Estimates, from a fitted model

# ML-estimated unit-cell parameter a [Å]; ML-estimated thermal conductivity [W/m·K]
Tl2KI3 (#148) | 7.75 0.345
Ga6Cs2Ge3O14 (#164) | 7.84 2.96
Mo3YbAgO8 (#156) | 6.281 3.74
In2Ni3Sb0.08Se1.92 (#166) | 5.800 9.5
InCoGd3S7 (#173) | 9.74 1.08
Sr2Cr1.49Re0.51O6 (Fm-3m) | 5.720 3.42
CoZn2Li (#225) | 5.526 48.3
AlMn6Si2 (#189) | 5.658 9.5
antiperovskite Ni3CoN | 3.643 13.8
Be2SrAs2 (#164) | 3.969 9.5
Ru4SmB12 (#204) | 6.95 18.7
Zn7Sb8Ir9 (Fm-3m) | 6.182 18.8
Ca2CeO6Pt (Fm-3m) | 7.52 3.40
DyRb2Cl6 (#164) | 8.74 0.91
TiCo0.44Ni0.56O3 (#148) | 5.065 3.68
Ce0.83Nd0.17O1.9 (#225) | 5.670 6.9
Co3NaSi2P6O25 (#163) | 8.84 3.12
AuNiZn2 (#225) | 5.220 86
Pb9Mn8Nd26 (#127) | 10.20 1.10
Ti3Si (#86) | 7.94 4.88
Cu6SbP (#194) | 5.722 28.5
SnZn2S4 (#121) | 5.916 2.95
NiCdY (#189) | 7.33 17.8
Ta2V2.7Si1.3 (#194) | 4.590 13.9
CrO2Mo6 (#206) | 7.14 13.2
AgInCd2S4 (#216) | 6.090 2.17
PbY3O (#221) | 4.715 11.3
YFe0.3Ni1.7Si2 (#139) | 3.969 21.4
Sc3GaN (Pm-3m) | 4.341 26.1
Ca0.2Ti1.8MnGa (#225) | 8.48 5.7
LaAlAu (P-62c) | 7.36 7.7
Ba0.09Eu0.91TiO3 (#221) | 4.042 3.69